# Learned estimates of DFT results

brownmillerite (Ca₂FeAlO₅), at T = 300 K by ML-r2SCAN+U -> frequency at which the normalised accumulated lattice thermal conductivity reaches 50% 76.2 cm-1